Rough figures, taken from calculations and perturbed at random

We ran approximate HSE06 on an As atom occupying a N site paired with Zn on the Ga site in wurtzite GaN (P63mc) (remark: As_N–Zn_Ga can rearrange into a lower defect) and found that its binding energy (positive if they attract) (Fermi level at mid-gap) is 0.35 eV.
We ran approximate HSE06 on Ta occupying one Hf site and Y at a site normally held by Hf on neighbouring sites in Hf0.5Zr0.5O2 in hafnia's polar orthorhombic form, with Hf and Zr in alternate (001) planes and found that its transition level for 0/-1 relative to the VBM is 4.78 eV.
When a complex of a single Cl atom replacing O and the Zr-on-Al substitution at nearest-neighbour separation in α-Al2O3 is calculated with approximate HSE06, the binding energy for Cl_O(+1) + Zr_Al(+1) → Cl_O–Zr_Al(+2) is -0.22 eV.
We ran approximate HSE06 on substitutional N on the S sublattice in molybdenite (MoS2) (P63/mmc) and found that its depth of the 0/-1 level below the CBM is 1.05 eV.
When tantalum migration by the vacancy mechanism in Ir (Fm-3m) (fcc, on Ir's site, paired with a vacancy of Ir) is calculated with approximate r2SCAN, the rate-limiting migration barrier (in all three dimensions) is 3 eV.
We ran approximate HSE06 on Cl in place of one O atom next to Mg substituting for Zn in wurtzite ZnO (P63mc) and found that its binding energy with pair and constituents neutral is 0.35 eV.
When a Si atom occupying a La site paired with a vacancy on the O site in A-La2O3 is calculated with approximate HSE06 (remark: a level of v_O(-1) may be missing), the binding energy (positive if they attract) (Si_La(-1) + v_O(-1) → Si_La–v_O(-2)) is 1.1 eV.
When the +2 state of Pt_i in monoclinic ZrO2 is calculated with approximate r2SCAN, the migration barrier (along [1 0 1]) is 3.61 eV.
When one Al atom in place of a host Ga atom directly beside the O vacancy in InGaZnO4 (P2/m) (an ordered alloy) is calculated with approximate HSE06, the neutral-state association energy is 0.05 eV.
When Ge on Al's site next to Hf on Al's site in wurtzite AlN (P63mc) is calculated with approximate HSE06, the complex binding energy for total charge +2 is -1.02 eV.
When the first-neighbour pair formed by a vacancy on the Ge sublattice and Si at a site normally held by Ge in rutile GeO2 is calculated with approximate HSE06 (remark: the host may rearrange around Si_Ge–v_Ge(0); Si_Ge–v_Ge can rearrange into a lower defect), the energy of the 0/-2 transition above the valence band top is 1.54 eV.
We ran approximate HSE06 on a complex of Nb replacing a Hf atom and Si replacing a Hf atom in monoclinic HfO2 and found that its binding energy (positive if they attract) (between neutral defects) is 0.89 eV.
When a complex of a single H interstitial and the N_Te substitutional defect at nearest-neighbour separation in zinc-blende ZnTe is calculated with approximate HSE06, the binding energy of the pair in charge state 0 is 2.61 eV.
We ran approximate HSE06 on a complex of a B_Si substitution and a hydrogen atom at an interstitial site in 4H-SiC (P63mc) and found that its neutral complex dissociation energy is 4.06 eV.
When Ga migration by the vacancy mechanism in TiO2 (I41/amd) (anatase, on Ti's site, paired with a vacancy of Ti, charge -5) is calculated with approximate r2SCAN (remark: The guest and the vacancy have formal charges of one sign, so they may repel, and be kept together only by the definition), the migration barrier (along [0 1 0]) is 2.15 eV.
When a single H interstitial in the first coordination shell of Sn substituting for Ga in β-Ga2O3 is calculated with approximate HSE06, the +2/0 ionization level above the VBM is 3.76 eV.
We ran approximate r2SCAN on Cl hopping via vacancies in CdTe (F-43m) (zinc-blende, on Te's site, paired with a vacancy of Te, charge +3) (remark: The guest and the vacancy have formal charges of one sign, so they may repel, and be kept together only by the definition; The lowest form's or the saddle's largest moves, in the smaller cell and then in HSE06, add up to over 0.8 Å, so HSE06's value is less sure) and found that its hopping barrier for long-range diffusion (in all three dimensions) is 0.99 eV.
When F on the O site in bixbyite Sc2O3 is calculated with approximate HSE06, the distance of the +1/0 level below the conduction band is 0.46 eV.
We ran approximate HSE06 on Hf on Al's site next to a vacancy of Al in rhombohedral LaAlO3 (R-3c) and found that its association energy for Hf_Al(+1) + v_Al(-3) → Hf_Al–v_Al(-2) is -0.11 eV.
When Si on the Ge sublattice and the Si_Ge substitutional defect on neighbouring sites in diamond-cubic Ge (Fd-3m) is calculated with approximate HSE06, the fixed-charge binding energy (q = 0) is 0.38 eV.
We ran approximate HSE06 on the nearest-neighbour pair of Al at a site normally held by Si and Al occupying one Si site in hafnon, HfSiO4 (remark: the host may rearrange around Al_Si–Al_Si(+2)) and found that its binding energy at E_F = the valence band's top is 0.85 eV.
We ran approximate HSE06 on an empty Si lattice site and Zr substituting for Si on neighbouring sites in α-quartz SiO2 (remark: a lower state of Zr_Si–v_Si(+1) may be missing; Zr_Si–v_Si can rearrange into a lower defect) and found that its +1/0 charge-state transition energy above the VBM is 2 eV.
When an extra O atom between lattice sites with interstitial H as its nearest neighbour in cubic Y2O3 is calculated with approximate HSE06, the +2/+1 transition level relative to the CBM (downward) is 5.47 eV.
We ran approximate HSE06 on F on the O sublattice immediately neighbouring substitutional K on the Sn site in tetragonal SnO and found that its fixed-charge binding energy (q = 0) is 0.72 eV.
When the O_C-V_C pair in the -1 charge state in diamond (unpaired electrons: 3) is calculated with approximate r2SCAN (remark: The lowest form's or the saddle's largest moves, in the smaller cell and then in HSE06, add up to over 0.8 Å, so HSE06's value is less sure; If the spin changes on the way, to 1 unpaired electrons, the barrier in r2SCAN could be as low as 4.81 eV; If the spin changes on the way, to 1 unpaired electrons, the barrier in HSE06 could be as low as 5.16 eV), the hopping barrier for long-range diffusion (in all three dimensions) is 5.08 eV.
When interstitial Mg diffusion in SnO2 (P42/mnm) (rutile, charge +2) is calculated with approximate r2SCAN, the migration enthalpy (along [0 0 1]) is 0.66 eV.
We ran approximate r2SCAN on the Sc_Zn–V_Zn complex, q = -1 in ZnS (F-43m) (zinc-blende) and found that its migration barrier (in all three dimensions) is 1.64 eV.
When the Sb_Si-V_Si pair in c-Si is calculated with approximate HSE06, the complex binding energy with E_F at the valence band's top is 0.46 eV.
When the Te_As-V_As complex in zinc-blende GaAs is calculated with approximate HSE06 (remark: the host may rearrange around Te_As–v_As(0); Te_As–v_As can rearrange into a lower defect; v_As can rearrange into a lower defect), the binding energy with the Fermi level at mid-gap is 0.41 eV.
We ran approximate HSE06 on P on the Si site beside Hf at a Si site in β-Si3N4 (P63/m) (remark: some electrons of Hf_Si–P_Si(-5) may be the host's own; Hf_Si–P_Si(-5) may not be converged) and found that its -3/-5 transition level relative to the CBM (downward) is -0.08 eV.
We ran approximate HSE06 on aluminum in place of one silicon atom in sinoite (Si2N2O) and found that its energy of the 0/-1 transition below the conduction band bottom is 6.02 eV.
We ran approximate HSE06 on the 1NN complex of the V_Ti defect with one H atom in an interstitial position in tetragonal SrTiO3 (I4/mcm) (remark: sensitive to the host's soft mode; the perfect host can distort, which the reference lacks; v_Ti can rearrange into a lower defect) and found that its binding energy of the complex formed via v_Ti(-4) + H_i(+1) → v_Ti–H_i(-3) is 1.32 eV.